Surrogate-model predictions

A P-for-O substitution paired with a Ti-for-Y substitution in bixbyite Y2O3 was studied in estimated HSE06 hybrid DFT (remark: shallow levels aren't counted), where its E(0/−) - E_VBM equals 4.28 eV.
Within ML-HSE06 hybrid DFT, an As-for-Hf substitution paired with a N-for-O substitution in orthorhombic HfO2 (space group #29) is found to have a complex binding energy (As_Hf^- + N_O^- -> (As_Hf-N_O)^2-, > 0 is attractive) of 0.2 eV.
Within surrogate HSE06 hybrid DFT, a N-for-Si substitution paired with an Y-for-C substitution in 4H-SiC (space group #186) (remark: shallow levels aren't counted) is found to have an E_CBM - E(−/2−) of 0.18 eV.
A Sn-for-Si substitution paired with a Te-for-O substitution in low quartz (SiO2) was studied in ML-HSE06 hybrid DFT, where its complex binding energy (neutral pair from neutral constituents, > 0 is attractive) equals 0.67 eV.
A Hf-for-Ga substitution paired with a W-for-Ga substitution in GaN was studied in ML-HSE06 hybrid DFT (remark: shallow levels aren't counted), where its E(4+/3+) - E_VBM equals 0.71 eV.
Within ML-HSE06 hybrid DFT, Cl on S's site next to interstitial Na in 2H-MoS2 (space group P63/mmc) is found to have a complex binding energy (Cl_S^0 + Na_i^+ -> (Cl_S-Na_i)^+, > 0 is attractive) of -0.04 eV.
Na on Ca's site next to Ti on Ca's site in CaF2 (space group Fm-3m) was studied in ML-predicted HSE06 hybrid DFT (remark: shallow levels aren't counted), where its E(0/−) - E_VBM equals 6.81 eV.
Within ML-HSE06 hybrid DFT, a Sc-for-Si substitution paired with a Ta-for-Hf substitution in zircon-type HfSiO4 (remark: shallow levels aren't counted) is found to have an E(−/2−) - E_VBM of 6.13 eV.
Within estimated HSE06 hybrid DFT, Sn on Ga's site next to W on Ga's site in zinc-blende GaAs (space group F-43m) (remark: shallow levels aren't counted) is found to have an E(3+/2+) - E_VBM of 0.09 eV.
Hf_i migration in Si (+2 charge state) was studied in ML-HSE06 hybrid DFT, where its migration barrier equals 2.03 eV.
Within ML-estimated HSE06 hybrid DFT, a N-for-O substitution paired with a Na-for-Al substitution in θ-Al2O3 (space group #12) is found to have a complex binding energy (N_O^0 + Na_Al^2- -> (N_O-Na_Al)^2-, > 0 is attractive) of 0.02 eV.
A Sn-for-Sr substitution paired with the Ti vacancy in tetragonal SrTiO3 (space group #140) was studied in ML-HSE06 hybrid DFT, where its complex binding energy (EF = Ev + Eg/2, > 0 is attractive) equals 0.77 eV.
A Ca-for-Ti substitution paired with an interstitial Fe atom in anatase TiO2 was studied in surrogate HSE06 hybrid DFT, where its complex binding energy (Ca_Ti^0 + Fe_i^3+ -> (Ca_Ti-Fe_i)^3+, > 0 is attractive) equals 0.32 eV.
Within ML-estimated HSE06 hybrid DFT, a Mg-for-In substitution paired with a Te-for-O substitution in bixbyite In2O3 is found to have a complex binding energy (EF = Ev + Eg/2, > 0 is attractive) of 1.79 eV.
Within ML-estimated HSE06 hybrid DFT, a Ca-for-La substitution paired with a Sr-for-La substitution in A-La2O3 is found to have a complex binding energy (Ca_La^- + Sr_La^- -> (Ca_La-Sr_La)^2-, > 0 is attractive) of -0.05 eV.
C-vacancy-assisted migration of C-site Cu in cubic TiC (space group #225) (rock-salt) was studied in ML-r2SCAN meta-GGA, where its migration barrier equals 4.34 eV.
Within ML-estimated r2SCAN meta-GGA, Zn-vacancy-assisted migration of Zn-site Hf in ZnSe (neutral) is found to have a migration barrier of 1.59 eV.
Nb on Ga's site next to Ti on Ga's site in β-Ga2O3 (space group C2/m) was studied in surrogate HSE06 hybrid DFT, where its complex binding energy (Nb_Ga^+ + Ti_Ga^0 -> (Nb_Ga-Ti_Ga)^+, > 0 is attractive) equals 0.15 eV.
An In-for-Sc substitution paired with a P-for-Sc substitution in cubic Sc2O3 was studied in estimated HSE06 hybrid DFT, where its complex binding energy (In_Sc^0 + P_Sc^0 -> (In_Sc-P_Sc)^0, > 0 is attractive) equals 0.22 eV.
Ag on Zr's site next to C on O's site in monoclinic ZrO2 (space group P21/c) was studied in surrogate HSE06 hybrid DFT (remark: shallow levels aren't counted), where its E(0/−) - E_VBM equals 3.66 eV.
An As-for-O substitution paired with a Ga-for-O substitution in fluorite CeO2 was studied in estimated HSE06 hybrid DFT (remark: shallow levels aren't counted), where its E(−/2−) - E_VBM equals 2.9 eV.
Within ML-HSE06 hybrid DFT, a Hf-for-Al substitution paired with an interstitial Cr atom in AlN (remark: shallow levels aren't counted) is found to have an E(2+/+) - E_VBM of 2.94 eV.
Within surrogate HSE06 hybrid DFT, a Hf-for-In substitution paired with an interstitial Cr atom in CuAu-type In0.5Ga0.5As (long-range-ordered alloy) is found to have a complex binding energy (p-type limit, EF = Ev, > 0 is attractive) of -0.3 eV.
Ga on La's site next to Sc on La's site in rhombohedral LaAlO3 (space group R-3c) was studied in surrogate HSE06 hybrid DFT, where its complex binding energy (Ga_La^+ + Sc_La^+ -> (Ga_La-Sc_La)^2+, > 0 is attractive) equals 0.22 eV.
Within ML-estimated HSE06 hybrid DFT, a Be substitutional paired with an interstitial F atom in Ge is found to have a complex binding energy (neutral pair from neutral constituents, > 0 is attractive) of 1.49 eV.
Within ML-HSE06 hybrid DFT, a Mg-for-Hf substitution paired with a W-for-Zr substitution in monoclinic ordered Hf0.5Zr0.5O2 (space group #7) (long-range-ordered alloy) (remark: shallow levels aren't counted) is found to have an E(−/2−) - E_VBM of 3.94 eV.
Within estimated HSE06 hybrid DFT, Ga on Zn's site next to P on Zn's site in wurtzite ZnO (space group P63mc) is found to have a complex binding energy (Ga_Zn^+ + P_Zn^3+ -> (Ga_Zn-P_Zn)^4+, > 0 is attractive) of -1.29 eV.
Within ML-estimated HSE06 hybrid DFT, a F-for-O substitution paired with an interstitial H atom in cubic Cu2O (space group #224) is found to have a complex binding energy (n-type limit, EF = Ec, > 0 is attractive) of -0.08 eV.
Within ML-predicted HSE06 hybrid DFT, a Zn antisite on the Ga site paired with the Zn vacancy in monoclinic InGaZnO4 (space group #10) (long-range-ordered alloy) is found to have a complex binding energy (Zn_Ga^- + V_Zn^+ -> (Zn_Ga-V_Zn)^0, > 0 is attractive) of 0.61 eV.
Within surrogate HSE06 hybrid DFT, a Ga-for-Mg substitution paired with an interstitial Mn atom in MgO is found to have a complex binding energy (Ga_Mg^+ + Mn_i^4+ -> (Ga_Mg-Mn_i)^5+, > 0 is attractive) of -1.36 eV.
P on C's site next to interstitial H in C (space group Fd-3m) was studied in estimated HSE06 hybrid DFT, where its complex binding energy (neutral pair from neutral constituents, > 0 is attractive) equals 2.38 eV.
Be migration by the vacancy mechanism in GeO2 (space group P42/mnm) (rutile, on Ge's site, paired with a vacancy of Ge, charge -6) was studied in ML-HSE06 hybrid DFT, where its migration barrier equals 2.2 eV.